Approximate values from a learned model for materials that may not exist (not calculations).

With ML-r2SCAN+rVV10 shifted to the HSE06 gap, we obtain for Rb2ReBr5Cl [I4mm] a Δn (long-wavelength limit) of 0.044.

With ML-r2SCAN shifted to the HSE06 gap, we obtain for orthorhombic RbNiPaTe3 [Pmm2] a Δn (long-wavelength limit) of 0.83.

With ML-r2SCAN shifted to the HSE06 gap, we obtain for monoclinic FrNS2O4F2 [P21/c] a Δn (long-wavelength limit) of 0.028.

Calculations on trigonal FrMnLuBr6 [P-31c] with ML-r2SCAN+U+rVV10 shifted to the HSE06 gap yield a Δn (long-wavelength limit) of 0.0136.

With ML-r2SCAN+U shifted to the HSE06 gap, we obtain for tetragonal SrCoF4 [I41/a] a Δn (long-wavelength limit) of 0.0048.

With ML-r2SCAN+rVV10 shifted to the HSE06 gap, we obtain for monoclinic C10H24BrHf2NaO5 [C2] a Δn (long-wavelength limit) of 0.033.

With ML-r2SCAN shifted to the HSE06 gap with spin–orbit coupling, we obtain for trigonal ordered BiThBr0.5Cl0.5 [P3m1] a Δn (long-wavelength limit) of 0.85.

Calculations on tetragonal B7H8N2 [I-4] with ML-r2SCAN+rVV10 shifted to the HSE06 gap yield a Δn (long-wavelength limit) of 0.044.

Calculations on rhombohedral GdLu2Al2BiF18 [R-3] with ML-r2SCAN shifted to the HSE06 gap yield a Δn (long-wavelength limit) of 0.0038.

Calculations on monoclinic C15H13TeIr2O [P21] with ML-r2SCAN+rVV10 shifted to the HSE06 gap yield a Δn (long-wavelength limit) of 0.29.

With ML-r2SCAN+rVV10 shifted to the HSE06 gap, we obtain for triclinic C2H15MgNO11S [P-1] a Δn (long-wavelength limit) of 0.047.

Calculations on orthorhombic Cs4KPu3O12 [Immm] with ML-r2SCAN shifted to the HSE06 gap yield a Δn (long-wavelength limit) of 0.102.

With ML-r2SCAN+U shifted to the HSE06 gap, we obtain for monoclinic BaNiP2O7 [P21/c] a Δn (long-wavelength limit) of 0.0185.

With ML-r2SCAN+rVV10 shifted to the HSE06 gap, we obtain for tetragonal Ba2PtS4 [I4/mmm] a Δn (long-wavelength limit) of 0.69.

With ML-r2SCAN shifted to the HSE06 gap, we obtain for tetragonal Na5Co2S4I [I4mm] a Δn (long-wavelength limit) of 0.084.

Calculations on monoclinic K3La2YAl2Se9 [C2/m] with ML-r2SCAN+rVV10 shifted to the HSE06 gap yield a Δn (long-wavelength limit) of 0.094.